Machine-learning estimates, not calculations

W on B's site next to interstitial vanadium (V, which isn't a vacancy) in BN (space group F-43m) was studied in ML-HSE06 (remark: shallow levels aren't counted), where its trap depth Ec − Et (-1/0) equals 0.7 eV.